Surrogate-model predictions

Compound & Functional & Remark & Work of separation (WoS) [J/m²] \\
\hline
cubic SnTe (110) on a cubic SiC$_2$N$_4$ (100) substrate & estimated r²SCAN+rVV10 & - & 0.67 \\
tetragonal ZrO$_2$ (100) on a tetragonal PtS (101) substrate & estimated r²SCAN+rVV10 & - & 0.76 \\
cubic Laves phase ScNi$_2$ (110) on a tetragonal Nb$_5$Si$_3$ (110) substrate & estimated r²SCAN+rVV10 & - & 4.49 \\
C2/c MgGeO3(110) on C2/c Ba2ZnO3(001) & estimated r²SCAN+rVV10 & - & 1.34 \\
tetragonal K$_2$PdCl$_4$ (100) on a chalcopyrite CaGeN$_2$ (110) substrate & estimated r²SCAN+rVV10 & - & 0.4 \\
cubic BaS (100) on a hexagonal K$_3$Bi (0001) substrate & estimated r²SCAN+rVV10 & - & 0.31 \\
hexagonal TaB$_2$ (10$\bar{1}$2) on a tetragonal AgAlSe$_2$ (101) substrate & estimated r²SCAN+rVV10 & this method failed a lab check: work of separation & 2.15 \\
orthorhombic SrSn (010) on a hexagonal WB$_2$ (0001) substrate & estimated r²SCAN+rVV10 & - & 1.92 \\